Rough figures, taken from calculations and perturbed at random

Formula; Symmetry; System; Theory; Remark; Result
wurtzite GaN; P63mc; Be on Ga's site next to interstitial F; approximate HSE06; "Be_Ga–F_i(+1) can rearrange into a lower defect; Be_Ga–F_i can rearrange into a lower defect; F_i can rearrange into a lower defect"; binding energy (attraction positive) for Be_Ga(0) + F_i(+1) → Be_Ga–F_i(+1) 1.5 eV
zinc-blende SiGe; -; Sn substituting for Ge in the first coordination shell of the Si vacancy, an ordered alloy; approximate HSE06; -; +1/0 level relative to the VBM 0.52 eV
diamond cubic Si; Fd-3m; Ge substituting for Si next to a C atom at an interstitial site; approximate HSE06; -; CBM-referenced depth of ε(0/-1) -0.11 eV
fluorite-type NiSi2; -; Ni-site Mg with an adjacent Ni vacancy; approximate r2SCAN; "In r2SCAN the search met a form with two or more host atoms on other elements' sites, 2.6 eV under the path's top; The r2SCAN search in 96 sites also met a path whose top is at only about 3.5 eV"; diffusion barrier (in all three dimensions) 3.96 eV